Learned estimates of DFT results for known or invented materials.

## Bi2 Ca1 Y2 (space group No. 127)
ML-r2SCAN+rVV10 results
bare plasma frequency ωpl: 1.3 eV

## C2 Sb1 Sn1 Ta4 (space group No. 187)
ML-r²SCAN results
bare plasma frequency ωpl: 5.0 eV

## Co1 Pt1 Sc1 (space group No. 62)
ML-r²SCAN results
bare plasma frequency ωpl: 2.8 eV

## Al1 Ca2 Cu3 Ge4 (space group No. 115)
ML-r²SCAN results
bare plasma frequency ωpl: 4.7 eV

## Ag12 Sr1 (space group No. 139)
ML-r²SCAN results
bare plasma frequency ωpl: 5.8 eV

## Gd2In8CoHg6 (space group C2/c)
ML-r²SCAN results
bare plasma frequency ωpl: 3.2 eV

## Ga1 S1 Y2 (space group No. 63)
ML-r²SCAN results
bare plasma frequency ωpl: 3.1 eV

## ordered Zr0.25Ti0.75Mn2Si3 (space group No. 31)
ML-r²SCAN results
bare plasma frequency ωpl: 1.4 eV